Estimates for ideal, clean interfaces

We ran ML-r²SCAN+rVV10 on hexagonal Na$_{3}$Sb(0001) covered by trigonal Ti$_{3}$O(10$\bar{1}$0) (remark: this method failed a lab check: work of separation) and found that its separation work is 1.12 J m-2.

When orthorhombic CaCl$_{2}$(010) covered by cubic Ir(111) is calculated with ML-r²SCAN+rVV10 (remark: this method failed a lab check: work of separation), the separation work is 0.71 J m-2.